| Compound | Space group | Case | Method | Ionisation energy [eV] |
|---|---|---|---|---|
| RbCuHfSe₂S | Cmcm | (112) facet, from the bulk band edges | ML-HSE | 4.59 |
| NaI | P-3m1 | (01-11) facet, from the bulk band edges | ML-r²SCAN+rVV10 | 6.10 |
| NbBO₄ | C2/m | (401) facet, from the bulk band edges | ML-r²SCAN+U | 7.80 |
| Sr3Ta2O8 | R-3m | (0001) surface, from the bulk band edges | ML-r²SCAN | 4.64 |
| FeO(OH) | Pnma | (101) surface, from the bulk band edges | ML-r²SCAN+U | 6.60 |
| ordered Mg₀.₅Zn₀.₅Te₀.₇₅Se₀.₂₅ | C2 | (101) facet, from the bulk band edges | ML-r²SCAN+rVV10 | 5.82 |
| Zn₂Sb₂S₇ | C2/m | (021) facet, from the bulk band edges | ML-r²SCAN | 6.12 |
| FeCo₃Cu₄O₈ | P3m1 | (10-10) facet, from the bulk band edges | ML-HSE | 5.94 |